Surrogate-model predictions

* hexagonal Sc₅Ge₃(101̄1) deposited on hexagonal Sm(0001): surrogate r2SCAN+rVV10 work of separation 2.23 J/m²
* Fm-3m Au(100) on Pm-3n Mo3Ge(111): surrogate r2SCAN+rVV10 work of separation 3.43 J/m²